These calculated values have been blurred a little, so none is exact.

The approximate HSE number for the transition level (+2/0) above E$_{v}$ of Te on P's site next to a vacancy of P in zinc-blende GaP (F-43m) (remark: Te_P–v_P can rearrange into a lower defect) is 0.86 eV.
In the case of nitrogen on the oxygen site complexed with gallium on the germanium site (NO–GaGe) in rutile germanium dioxide (remark: Ga_Ge–N_O(+3) has rearranged away from the named sites), the transition level (+3/−1) above E$_{v}$ from approximate HSE is about 1.00 eV.
Here the transition level (−2/−4) above E$_{v}$ for carbon on the oxygen site complexed with carbon on the oxygen site (CO–CO) in o-hafnium oxide (#29) (remark: a level of C_O–C_O may be missing) is given by approximate r²SCAN as 4.27 eV.
The approximate PBE0 transition level (0/−2) above E$_{v}$ for the hydrogen interstitial complexed with the hydrogen interstitial (H$_{i}$–H$_{i}$) in alpha-quartz silica (remark: the host may rearrange around H_i–H_i(-2)) is 7.54 eV.
The short answer is that the approximate HSE donor level (+1/0) above E$_{v}$ for titanium on the hafnium site complexed with a silicon-on-hafnium antisite (TiHf–SiHf) in hafnon (hafnium silicate) is 0.92 eV.
Within the approximate PBE0 approximation, the transition level (+6/+5) above E$_{v}$ for C on O's site next to a vacancy of O in α-Al2O3 (R-3c) (remark: C_O–v_O(+6) can rearrange into a lower defect; the host may rearrange around C_O–v_O(+6); C_O–v_O(+6) may not be converged; C_O–v_O(+5) can rearrange into a lower defect; C_O–v_O(+5) may not be converged) takes the value about 1.28 eV.
Our approximate HSE estimate of the transition level (+4/+2) above E$_{v}$ for sulfur on the carbon site complexed with oxygen on the carbon site (SC–OC) in 4H-silicon carbide (remark: O_C–S_C(+4) may not be converged) is about 1.00 eV.
If you need the donor level (+1/0) above E$_{v}$ for the hydrogen interstitial complexed with lithium on the zinc site (H$_{i}$–Li$_{Zn}$) in monoclinic InGaZnO$_{4}$ (IGZO) (#10, an ordered alloy), approximate HSE gives about 0.33 eV.
As for zirconium on the aluminum site complexed with calcium on the aluminum site (ZrAl–CaAl) in wurtzite aluminum nitride (#186) (remark: at or just beyond a band edge in HSE06), the double acceptor level (−1/−2) above E$_{v}$ with approximate HSE comes out at 5.9 eV.
